Hf₂SeS₃ (C2/m), at 300 kelvin | ML-r2SCAN+rVV10 | isotopically pure lattice thermal conductivity: 7.2 W/(m K)
Zr₄Mn₃Fe₂As₂O₂₁ (P-31c), at 300 kelvin | ML-r2SCAN+U | isotopically pure lattice thermal conductivity: 4.9 W/(m K)